Ir6Ba5B6 (#139) by ML-DFT-r2SCAN → B0 50.6 GPa
Ga2Fe3Tm (#190) by ML-DFT-r2SCAN → B0 114 GPa
Ni3MoTi4 (#25) by ML-DFT-r2SCAN → B0 168 GPa
Au3PdScY (#229) by ML-DFT-r2SCAN → B0 120 GPa
Cu2Ag2SeO6 (#12) by ML-DFT-r2SCAN → B0 82 GPa
CaAs4Ir (#216) by ML-DFT (LDA) → B0 95 GPa
antiperovskite SnY3C by ML-DFT-PBEsol → B0 89 GPa
Nb5Ta3B4C6 (P3m1) by ML-DFT-r2SCAN → B0 309 GPa